Estimates, from a fitted model

Table. ML-estimated band gap [electronvolts].
AlSe₂NI₄ 2.02
Te₀.₉Se₀.₁I₄ 1.27
Sb1.94Bi0.06O3 3.16
Si₀.₉₄Se₀.₀₆O₂ 7.29
Ca₃Al₂As₄ 1.59
Fe₁.₉Al₀.₁Cu₃Se₆O₁₈ 2.60
Al2GaS3 2.90
SrP₁.₆As₀.₄O₆ 6.32
GdMgAsO 1.89
NaInSn₂O₆ 3.55
SiPtAs 0.78
Al₀.₅₇Cr₁.₄₃O₃ 3.39
Mo₀.₃₁W₀.₆₉S₀.₂₈Se₁.₇₂ 1.66
Na₂Mg(GeSe₃)₂ 2.35
GaAs₀.₆Sb₀.₄ 0.80
AsCr₂CuSe₂ (I4̄m2, no. 119) 0.71
Gd₁.₉₈Yb₀.₀₂SnS₅ (Pbam, no. 55) 1.52
Rb₂ZnS₂ (Ibam, no. 72) 3.96
Al₂Na₂Bi₂S₃Cl₈ 2.49
Si₀.₉₄Ge₀.₀₆C 2.83
In₀.₉Ga₀.₁P 1.48
Tl2Bi3ISe7 0.81
Eu3As4S9 1.67
C₅H₆O₇Al₀.₉₅Pr₀.₀₅ 4.86
Rb6Dy21Se34Cl 1.85
In₂NiSnS₆ (P2₁/c, no. 14) 1.14
SrReH₉ (P6₃/mmc, no. 194) 3.72
Ti₀.₉₁₆₇Al₀.₀₄₈₃P₀.₀₆₈O₁.₉₆₇ 3.29
ErScS₃ 2.15
Sr₃SnB₂As₄O₁₈ 4.62
Hg₃S₂I₀.₂₆F₁.₇₄ 2.59
RbZn4Ga5S12 3.28